ML estimates (not first-principles results).

Formula, Functional, Remark, Conduction band offset Ec(In0.25Al0.75As0.3125Sb0.6875) − Ec(InAs0.9375P0.0625) [eV]
InAs0.9375P0.0625/In0.25Al0.75As0.3125Sb0.6875 grown on GaSb(001), ML-HSE06 with spin–orbit coupling, this method failed a lab check, 1.29